Predictions of a model fitted to DFT for possibly hypothetical materials (not first-principles results):

With ML-DFT-r2SCAN, we obtain for Ni3Zn on amorphous Al2O3 (remark: a learned potential made the glass) an ideal work of separation with unrelaxed surfaces of 1.28 J/m^2. With ML-DFT-r2SCAN, we obtain for NTi2Zn (No. 164) an estimated E_gap of 0.00 eV. With ML-DFT-r2SCAN, we obtain for the (100) facet of Cu2Y3 (No. 65) a surface energy σ of 1.16 J/m^2. With ML-r2SCAN+rVV10, we obtain for Al4MnSe8Zn (No. 1) an estimated E_gap of 2.65 eV. Calculations on Cr5B2As (I4/mcm) with ML-DFT-r2SCAN yield a plasma frequency of 1.97 eV. With ML-r2SCAN+rVV10, we obtain for a-Hf0.36Ti0.3La0.29Al0.05OxNy (N/(N+O) = 0.42) (remark: a learned potential made the glass) a formation energy relative to the pure elements of -2.77 eV per atom. With ML-r2SCAN on a learned potential's paths, we obtain for migration of the Nb interstitial in diniobium carbide (No. 162) (path: the easiest) a migration energy barrier of 0.85 eV. Calculations on Os(0001) on Ta2O5(111) (B-type pentoxide structure) with ML-r2SCAN+rVV10 with HSE06 band edges yield an n-type Schottky barrier of 1.37 eV.